# Learned estimates of DFT results for possibly hypothetical materials (not calculations)

Sr6PrCr(LaO3)6 (space group R-3, rhombohedral) by ML-r2SCAN+U (remark: without LO-TO splitting) -> ω_max(Γ) 585 cm⁻¹
a-SiO2–Al2O3–Ta2O5 (89.5 mol% SiO2, 7.2 mol% Al2O3, 3.3 mol% Ta2O5) by ML-DFT-r2SCAN (remark: a learned potential made the glass) -> energy of formation (E_form) -2.93 eV atom⁻¹
B2P7Pt12Au2 (space group P21/c, monoclinic) by ML-DFT-r2SCAN -> estimated band gap 0.00 eV
(111) AgHgSeF surface (space group Pmma, orthorhombic) by ML-DFT-r2SCAN -> specific surface energy 0.24 J m-2
Mn6Mo2O12F9 (space group Cm, monoclinic) by ML-DFT-HSE06 -> high-frequency relative permittivity 4.19
ThNiGe (space group P4/nmm) by ML-DFT-r2SCAN -> bulk modulus 109 GPa
magnesium zinc nitride (Mg2ZnN2) (space group I4/mmm, tetragonal) by ML-HSEsol -> estimated band gap 1.40 eV
LaZn2NbN4 (space group I-42m) by ML-DFT-r2SCAN -> hole effective mass 1.06 mₑ
junction between Sr0.5Pb0.5Hf0.25Ti0.75O3 and BiAl0.5Y0.5O3, (001) orientation, at the in-plane lattice constant of LaScO3 by an ML model of a dielectric-dependent hybrid+SOC (remark: this method failed a lab check) -> VBO (first layer relative to the second layer) 0.30 eV
rubidium barium chromium fluoride (RbBa2Cr2F11) (space group I4/mmm, tetragonal), (101) surface plane, from the bulk band edges by ML-r2SCAN+U -> VBM depth below vacuum 5.82 eV
titanium niobium nitride (TiNbN2) (space group P4/mmm, tetragonal), neutral titanium vacancy defect (VTi), Ti-rich limit by ML-DFT-r2SCAN -> defect formation energy 1.85 eV
C14H14O7Zn (space group P21, monoclinic) by ML-r2SCAN+rVV10 -> electron effective mass m* 6.3 mₑ
a-BaO–ZrO2–Nb2O5 (50.3 mol% BaO, 42.8 mol% ZrO2, 7 mol% Nb2O5) by ML-r2SCAN+rVV10 (remark: a learned potential made the glass) -> formation energy relative to the pure elements -3.38 eV atom⁻¹
YAg2Sn2Te6Pd4 (space group Pmmn, orthorhombic) by ML-r2SCAN+rVV10 -> formation energy from the elements -0.49 eV atom⁻¹
Mg (space group P63/mmc, hexagonal), dilute-limit Pd incorporation by ML-DFT-r2SCAN -> heat of solution with respect to the pure elemental solute -1.17 eV
scandium zinc germanide (Sc2Zn16Ge) (space group R3m, rhombohedral), neutral germanium vacancy defect (VGe), Ge-rich limit by ML-DFT-r2SCAN -> defect formation energy 0.61 eV
Tl2S3 (space group Imm2) by ML-r2SCAN and r2SCAN+rVV10 -> high-frequency relative permittivity 8.3
Ta2O4(CO3) (space group C2/c) by ML-r2SCAN+rVV10 -> hole effective mass 3.6 mₑ
C10H26IKN2O6 (space group P-1) by ML-r2SCAN+rVV10 -> estimated band gap 4.95 eV
orthorhombic Zr2Se (100)/rhombohedral MnTiO3 (10-14) by ML-r2SCAN+rVV10 (remark: this method failed a lab check) -> ideal work of separation 1.74 J m-2
scandium platinum antimonide (Sc2Pt9Sb) (space group P4/mmm, tetragonal) by ML-DFT-r2SCAN -> estimated band gap 0.00 eV
Mg (0001)/monolayer SnS2 contact by ML-r2SCAN+rVV10 -> unrelaxed W_sep 7.94 J m-2
junction between BaSnO3 and BiScO3, (001) orientation, at the in-plane lattice constant of SrTiO3 by an ML model of a dielectric-dependent hybrid+SOC (remark: this method failed a lab check) -> CBO (second layer relative to the first layer) 1.41 eV
GeSb2Se6 (space group R3, rhombohedral) by ML-r2SCAN+rVV10 (remark: without LO-TO splitting) -> ω_max(Γ) 257 cm⁻¹